{"compound": "Li2SrCl4", "space_group": "I-42d", "method": "ML-r²SCAN with spin–orbit coupling", "valence-band spin-splitting energy [meV]": 0.04}